Compound; Theory; Remark; E_c − E_F at the interface [eV]
ML HfS2 in contact with Ni(111); ML-r2SCAN+rVV10 with HSE06 band edges; this method failed a lab check; 0.4